Estimated by a model fitted to DFT

compound; theory; remark; W_sep [J/m2]
tetragonal CuAlS2(101) with a TaN(10-10) [P-62m] overlayer; ML-r²SCAN+rVV10; this method failed a lab check: work of separation; 2.24
film of Fe(110) on rhenium diboride-structured ReB2(11−20); ML-r²SCAN+rVV10; this method has passed no lab check, and failed one on pairs that react; 4.84
hexagonal NbSe2(0001) with a cubic Mo(111) overlayer; ML-r²SCAN+rVV10; -; 2.26
cubic Ag(100) with a tetragonal IrO2(110) overlayer; ML-r²SCAN+rVV10; -; 1.79
orthorhombic PtF4(110) with a tetragonal BaMoO4(101) overlayer; ML-r²SCAN+rVV10; -; 0.7
cubic RbF(100) with a tetragonal AgLaOS(001) overlayer; ML-r²SCAN+rVV10; -; 0.78
P63/mmc AuSn(10-10) on C2/m CoGe(001); ML-r²SCAN+rVV10; -; 2.4
cubic DyH2(111) with a cubic Rh(100) overlayer; ML-r²SCAN+rVV10; -; 3.43
hexagonal LiNbO2(0001) with a rhombohedral Fe2O3(0001) overlayer; ML-r²SCAN+rVV10; -; 2.09
orthorhombic TiB(210) with a cubic Co2MnGa(100) overlayer; ML-r²SCAN+rVV10; -; 4.65
P63/mmc Ru(0001) on P4/mcc NbTe4(111); ML-r²SCAN+rVV10; -; 2.55
film of Ir(111) on TiO2-terminated cubic perovskite-structured SrTiO3(001); ML-r²SCAN+rVV10; this method failed a lab check: a work of adhesion's change between two substrates; 1.5
orthorhombic Cu3Al(100) with a tetragonal NbIr(110) overlayer; ML-r²SCAN+rVV10; -; 3.91
Pmmn Cu3Sn(001) on P63mc InN(11-20); ML-r²SCAN+rVV10; this method failed a lab check: work of separation; 1.47
tetragonal CuGaS2(110) with a hexagonal ZrTe(10-11) overlayer; ML-r²SCAN+rVV10; this method failed a lab check: work of separation; 1.98
tetragonal TiAl(101) with an orthorhombic Cu3Sn(100) overlayer; ML-r²SCAN+rVV10; -; 3.31